Surrogate-model predictions

compound & theory & remark & result \\
\hline
Pt (100) on a LaCu$_2$ (0001) substrate & estimated r2SCAN+rVV10 & - & work of separation (WoS) 4.26 J m⁻² \\
ZrMo$_2$ (100) on a PrAlO$_3$ (01$\bar{1}$2) substrate & estimated r2SCAN+rVV10 & this method failed a lab check: work of separation & work of separation (WoS) 2.59 J m⁻² \\
monoclinic HfO$_2$ (10$\bar{1}$) on a TiS$_3$ (101) substrate & estimated r2SCAN+rVV10 & - & work of separation (WoS) 0.45 J m⁻² \\
CoPt (101) on a HgPo (110) substrate & estimated r2SCAN+rVV10 & - & work of separation (WoS) 2.08 J m⁻² \\
Ti$_5$Si$_3$ (10$\bar{1}$0) on a Hf$_3$Si$_2$ (100) substrate & estimated r2SCAN+rVV10 & - & work of separation (WoS) 3.63 J m⁻² \\
Sb(0001) on Co-ended CoSi(111) (FeSi structure) & estimated r2SCAN+rVV10 & this method has passed no lab check, and failed one on pairs that react & interfacial cleavage energy 1.02 J m⁻² \\
ErMg (111) on a Tl (0001) substrate & estimated r2SCAN+rVV10 & - & work of separation (WoS) 1.92 J m⁻² \\
P63/mmc Ta2AlC(0001) on P6/mmm ZrB2(10-11) & estimated r2SCAN+rVV10 & - & work of separation (WoS) 4.61 J m⁻² \\
Nb$_3$Si (110) on a ScSi (001) substrate & estimated r2SCAN+rVV10 & - & work of separation (WoS) 3.57 J m⁻² \\
Pr$_2$O$_2$Te (103) on a rhombohedral GeTe (11$\bar{2}$0) substrate & estimated r2SCAN+rVV10 & - & work of separation (WoS) 0.62 J m⁻² \\
GaSb (111)A on a SrAgP (0001) substrate & estimated r2SCAN+rVV10 & - & work of separation (WoS) 1.43 J m⁻² \\
SrHg (110) on a NbIr$_3$ (111) substrate & estimated r2SCAN+rVV10 & - & work of separation (WoS) 2.66 J m⁻² \\
P21/m Ir4Si5(001) on P212121 BaSiO3(001) & estimated r2SCAN+rVV10 & this method failed a lab check: work of separation & work of separation (WoS) 1.11 J m⁻² \\
P4/mmm NbIr(100) on I4/mmm Y2BiO2(101) & estimated r2SCAN+rVV10 & - & work of separation (WoS) 2.26 J m⁻² \\
MoC (10$\bar{1}$0) on an A15 W (110) substrate & estimated r2SCAN+rVV10 & - & work of separation (WoS) 5.85 J m⁻² \\
P3121 IrGe4(0001) on R-3m Ba3Nb2O8(0001) & estimated r2SCAN+rVV10 & this method failed a lab check: work of separation & work of separation (WoS) 0.73 J m⁻² \\
PbS (100) on a hexagonal CdSe (10$\bar{1}$0) substrate & estimated r2SCAN+rVV10 & - & work of separation (WoS) 0.41 J m⁻² \\
Ni (111) on an YRh$_2$ (100) substrate & estimated r2SCAN+rVV10 & - & work of separation (WoS) 3.4 J m⁻² \\
Pm-3m NdZn(110) on R3m InSe(0001) & estimated r2SCAN+rVV10 & this method failed a lab check: work of separation & work of separation (WoS) 1.14 J m⁻² \\
P4/mbm Nb3B2(100) on Fm-3m PmPo(100) & estimated r2SCAN+rVV10 & - & work of separation (WoS) 2.36 J m⁻² \\
Tc (10$\bar{1}$1) on a ZrSi$_2$ (010) substrate & estimated r2SCAN+rVV10 & - & work of separation (WoS) 5.36 J m⁻² \\
ZrGe$_2$ (001) on a Si$_3$Ge (112) [diamond structure (110)] substrate & estimated r2SCAN+rVV10 & this method failed a lab check: work of separation & work of separation (WoS) 1.83 J m⁻² \\
P3121 Se(10-10) on R-3c Cr2O3(0001) & estimated r2SCAN+rVV10 & - & work of separation (WoS) 0.6 J m⁻² \\
ScSe (100) on a CoSi$_2$ (110) substrate & estimated r2SCAN+rVV10 & - & work of separation (WoS) 2.09 J m⁻² \\
PdCoO$_2$ (0001) on a NaBr (110) substrate & estimated r2SCAN+rVV10 & this method failed a lab check: work of separation & work of separation (WoS) 1.1 J m⁻² \\
Cr$_5$B$_3$ (101) on a CoSi$_2$ (110) substrate & estimated r2SCAN+rVV10 & - & work of separation (WoS) 4.6 J m⁻² \\
Nb$_5$Si$_3$ (101) on a rhombohedral MoS$_2$ (0001) substrate & estimated r2SCAN+rVV10 & this method failed a lab check: work of separation & work of separation (WoS) 1.29 J m⁻² \\
BP (111)A on a CuScO$_2$ (10$\bar{1}$0) substrate & estimated r2SCAN+rVV10 & - & work of separation (WoS) 1.79 J m⁻² \\
MoO$_3$ (100) on an InN (11$\bar{2}$0) substrate & estimated r2SCAN+rVV10 & - & work of separation (WoS) 0.44 J m⁻² \\
ThN (111) on a TaTe$_2$ (20$\bar{1}$) substrate & estimated r2SCAN+rVV10 & - & work of separation (WoS) 2.33 J m⁻² \\
V$_2$C (111)/La (111) interface & estimated r2SCAN+rVV10 & this method has passed no lab check, and failed one on pairs that react & interfacial cleavage energy 2.9 J m⁻² \\
TiSe$_2$ (0001) on a Zn$_2$SnO$_4$ (101) [spinel (111)] substrate & estimated r2SCAN+rVV10 & this method failed a lab check: work of separation & work of separation (WoS) 0.64 J m⁻² \\